Surrogate-model predictions

- tantalum hemicarbide (0001) (P3̄m1)/thorium dioxide (111) (Fm3̄m): ML-predicted r²SCAN+rVV10 (remark: this method failed a lab check: work of separation) work of separation 1.7 J/m²
- Fd-3m LaRu2(100) on Pnma MoO3(100): ML-predicted r²SCAN+rVV10 (remark: this method failed a lab check: work of separation) work of separation 3.4 J/m²
- niobium disilicide (101̄1) (P6₂22)/gallium nitride (110) (F4̄3m): ML-predicted r²SCAN+rVV10 (remark: this method failed a lab check: work of separation) work of separation 2.5 J/m²
- Ni₂In₃ (011̄1) (P3̄m1)/vanadium aluminum carbide (0001) (P6₃/mmc): ML-predicted r²SCAN+rVV10 work of separation 3.2 J/m²
- niobium-germanium (110) (Pm3̄n)/nickel monoaluminide (110) (Pm3̄m): ML-predicted r²SCAN+rVV10 work of separation 3.8 J/m²
- tantalum disilicide (101̄1) (P6₄22)/hafnium oxide (100) (P4₂/nmc): ML-predicted r²SCAN+rVV10 (remark: this method failed a lab check: work of separation) work of separation 1.5 J/m²
- thorium monophosphide (100) (Fm3̄m)/Hf₃Te₂ (001) (I4/mmm): ML-predicted r²SCAN+rVV10 work of separation 0.7 J/m²
- Pm-3m YMg(110) on P63/mmc MoS2(0001): ML-predicted r²SCAN+rVV10 (remark: this method failed a lab check: work of separation) work of separation 1.4 J/m²
- molybdenum (111) (Im3̄m)/Ir₃Ge₇ (110) (Im3̄m): ML-predicted r²SCAN+rVV10 work of separation 3.7 J/m²
- silver (111) (Fm3̄m)/YCu₅ (0001) (P6/mmm): ML-predicted r²SCAN+rVV10 work of separation 2.8 J/m²
- ErMg (110) (Pm3̄m)/zirconium digermanide (001) (Cmcm): ML-predicted r²SCAN+rVV10 work of separation 2.6 J/m²
- P-6m2 WN(10-12) on Cmc21 Mg2PN3(100): ML-predicted r²SCAN+rVV10 (remark: this method failed a lab check: work of separation) work of separation 2.6 J/m²
- PtIn₂ (110) (Fm3̄m)/magnesium oxide (100) (Fm3̄m): ML-predicted r²SCAN+rVV10 (remark: this method failed a lab check: work of separation) work of separation 0.5 J/m²
- titanium disilicide (001) (Cmcm)/PtSn (101̄0) (P6₃/mmc): ML-predicted r²SCAN+rVV10 work of separation 1.8 J/m²
- NbRh₃ (100) (Pm3̄m)/lutetium monosulfide (100) (Fm3̄m): ML-predicted r²SCAN+rVV10 work of separation 3.3 J/m²
- potassium lutetium sulfide (101̄1) (R3̄m)/samarium oxysulfide (011̄1) (P3̄m1): ML-predicted r²SCAN+rVV10 work of separation 0.8 J/m²